Estimates from a network trained on simulations for known or invented materials (not simulated directly)

Calculations on RbLiBa7Mo12O24Te (space group R3m) with ML-r²SCAN yield a density of 6.39 g/cc.